Q: What does ML-r²SCAN give for a crystalline Ti gate on amorphous HfSiO4 (remark: a learned potential made the glass; this method failed a lab check)?
A: The effective work function is 3.92 eV.

Q: What does ML-r2SCAN+rVV10 give for a (10-14)-oriented surface of Ba3NpS6 in R-3c, #167?
A: The surface energy is 0.55 J/m2.

Task: estimate the ML-r²SCAN result for Sc5HfBa6 in Cmmm, #65.
Answer: shear modulus 10.7 GPa

Q: What does ML-HSE give for CsBaCu2Br8 in P-1, #2?
A: The estimated band gap is 0.64 eV.